Calculated results with some random noise added

compound, system, functional, remark, result
monoclinic hafnium oxide, (Zr(Hf) + O(i)) complex, approximate HSE, -, (0/2+) charge transition level above the VBM 0.88 eV
4H-silicon carbide, (C(i) + C(i)) complex, approximate HSE, -, "Eb ((C(i)-C(i))^{0} formed from C(i)^{0} + C(i)^{0}, positive if bound) 5.42 eV"
β-gallium oxide, (S(O) + Sn(Ga)) complex, approximate HSE, -, "Eb (EF = Ev + Eg/2, positive if bound) -0.28 eV"
monoclinic zirconia, (Al(Zr) + Ca(Zr)) complex, approximate HSE, the host may rearrange around Al_Zr–Ca_Zr(-1), (3-/-) charge transition level above the VBM 2.03 eV